Estimates from a network trained on simulations for materials that may not exist.

ML-DFT-PBEsol run on Ba2ZnNbO6 (space group Pm), (001) surface finished: WF = 4.53 eV
ML-DFT-r2SCAN run on W₃Cu₄Al₂ (space group Fmmm), (001) face finished: WF = 4.56 eV
ML-DFT-r2SCAN run on LaCa₆Si₂ (space group P4/mmm), (113) face finished: WF = 2.91 eV
ML-DFT-r2SCAN run on Ta₂WRe (space group P4/mmm), (001) face finished: WF = 3.86 eV